ML-r²SCAN gives Ta2O5–TiO2–HfO2 glass (38.9 mol% Ta2O5, 31.9 mol% TiO2, 29.2 mol% HfO2) (remark: a learned potential made the glass) an ε_s of 20.2. ML-r²SCAN predicts that amorphous Ga52Sn40In8 oxide (remark: a learned potential made the glass) has an ε_s of 13.4.